Learned estimates of DFT results for possibly hypothetical materials (not first-principles results):

With ML-r²SCAN, quasi-harmonic to first order, we obtain for Sr2Hf7MnO17 (Cm) an average linear CTE at room temperature (r2SCAN) of 7 10⁻⁶/K.
Calculations on AgTi2(PO4)3 (R-3c) with ML-DFT (r2SCAN) yield an orientation-averaged linear expansion coefficient α(300 K) of 2 10⁻⁶/K.
With ML-DFT (r2SCAN), we obtain for CaTiO3 (P4mm) an orientation-averaged linear expansion coefficient α(300 K) of 10 10⁻⁶/K.
With ML-r²SCAN, quasi-harmonic to first order, we obtain for Na6SiSb (P-6m2) an average linear CTE at room temperature (r2SCAN) of 35 10⁻⁶/K.
Calculations on Co6Mg5B2 (P-62m) with ML-DFT (r2SCAN) yield an orientation-averaged linear expansion coefficient α(300 K) of 14 10⁻⁶/K.
Calculations on NiRhSi4 (R-3m) with ML-r²SCAN, quasi-harmonic to first order yield an average linear CTE at room temperature (r2SCAN) of 9 10⁻⁶/K.
With ML-r²SCAN, quasi-harmonic to first order, we obtain for ScAlSiO (C2/m) an average linear CTE at room temperature (r2SCAN) of 10 10⁻⁶/K.
Calculations on CoNi3Pd4 (C2/m) with ML-DFT (r2SCAN) yield an orientation-averaged linear expansion coefficient α(300 K) of 13 10⁻⁶/K.
With ML-r²SCAN, quasi-harmonic to first order, we obtain for MgHg2ZnSe4 (I-42m) an average linear CTE at room temperature (r2SCAN) of 5 10⁻⁶/K.
With ML-r²SCAN, quasi-harmonic to first order, we obtain for Hf3TiO8 (Immm) an average linear CTE at room temperature (r2SCAN) of 6 10⁻⁶/K.
Calculations on Ce8Al8IrPt7 (Pnma) with ML-r²SCAN, quasi-harmonic to first order yield an average linear CTE at room temperature (r2SCAN) of 10 10⁻⁶/K.
With ML-DFT (r2SCAN), we obtain for Ta4FeC3 (P63/mmc) an orientation-averaged linear expansion coefficient α(300 K) of 6 10⁻⁶/K.
Calculations on ScCoSi (P-62m) with ML-r²SCAN, quasi-harmonic to first order yield an average linear CTE at room temperature (r2SCAN) of 10 10⁻⁶/K.
With ML-DFT (r2SCAN), we obtain for C8H8CdN4S2 (C2/c) an orientation-averaged linear expansion coefficient α(300 K) of 21 10⁻⁶/K.
Calculations on n = 3 Ruddlesden-Popper Ba4Pb3O10 with ML-DFT (r2SCAN) yield an orientation-averaged linear expansion coefficient α(300 K) of 11 10⁻⁶/K.
Calculations on Cs2Ra2Mg4Se7S4 (P-1) with ML-r²SCAN, quasi-harmonic to first order yield an average linear CTE at room temperature (r2SCAN) of 20 10⁻⁶/K.
With ML-r²SCAN, quasi-harmonic to first order, we obtain for Ag4Zn (P213) an average linear CTE at room temperature (r2SCAN) of 21 10⁻⁶/K.
With ML-r²SCAN, quasi-harmonic to first order, we obtain for ZnCoGa (P3m1) an average linear CTE at room temperature (r2SCAN) of 16 10⁻⁶/K.
With ML-DFT (r2SCAN), we obtain for Cr9Ge3Pd3AuN4 (P3m1) an orientation-averaged linear expansion coefficient α(300 K) of 11 10⁻⁶/K.
With ML-r²SCAN, quasi-harmonic to first order, we obtain for Fe2GeO5 (Pnnm) an average linear CTE at room temperature (r2SCAN) of 6 10⁻⁶/K.
With ML-r²SCAN, quasi-harmonic to first order, we obtain for CdZr4P12 (Im-3) an average linear CTE at room temperature (r2SCAN) of 10 10⁻⁶/K.
With ML-DFT (r2SCAN), we obtain for SnSb11 (P3m1) an orientation-averaged linear expansion coefficient α(300 K) of 13 10⁻⁶/K.
Calculations on Al3Zn2Ag2SbS6 (I-42d) with ML-r²SCAN+rVV10, quasi-harmonic to first order yield an average linear CTE at room temperature (r2SCAN) of 6 10⁻⁶/K.
Calculations on AgGeSbO5 (C2/c) with ML-r²SCAN, quasi-harmonic to first order yield an average linear CTE at room temperature (r2SCAN) of 5 10⁻⁶/K.
Calculations on B18O21As4 (R32) with ML-r²SCAN, quasi-harmonic to first order yield an average linear CTE at room temperature (r2SCAN) of 5 10⁻⁶/K.
With ML-r²SCAN, quasi-harmonic to first order, we obtain for FePd3 (Pm-3m) an average linear CTE at room temperature (r2SCAN) of 13 10⁻⁶/K.
With ML-r²SCAN, quasi-harmonic to first order, we obtain for Fe5Ru3 (Im-3m) an average linear CTE at room temperature (r2SCAN) of 9 10⁻⁶/K.
With ML-r²SCAN, quasi-harmonic to first order, we obtain for Ba5TiTeIr2O13 (Cm) an average linear CTE at room temperature (r2SCAN) of 10 10⁻⁶/K.
With ML-r²SCAN, quasi-harmonic to first order, we obtain for HfSi (P3121) an average linear CTE at room temperature (r2SCAN) of 7 10⁻⁶/K.
With ML-r²SCAN, quasi-harmonic to first order, we obtain for LaTi4Se8 (R-3m) an average linear CTE at room temperature (r2SCAN) of 13 10⁻⁶/K.
Calculations on V4CrFe (P4/mmm) with ML-r²SCAN, quasi-harmonic to first order yield an average linear CTE at room temperature (r2SCAN) of 9 10⁻⁶/K.
With ML-r²SCAN, quasi-harmonic to first order, we obtain for MgCu9Si2 (P-4m2) an average linear CTE at room temperature (r2SCAN) of 17 10⁻⁶/K.